Machine-learning estimates for known or invented materials:

crystal & symmetry & system & functional & ionization potential (IP) [eV] \\
\hline
Cl2F4NaSb & No. 84 & (120)-oriented surface & ML-DFT (r2SCAN) & 8.7 \\
AlBe3As3 & R-3 & (11-23) surface & ML-DFT (r2SCAN) & 4.8 \\
O8Sn3Sr2 & No. 186 & (10-13)-oriented surface & ML-DFT (r2SCAN) & 5.4 \\
As2Cs2Ga2O7 & No. 164 & (0001)-oriented surface & ML-DFT (r2SCAN) & 4.4 \\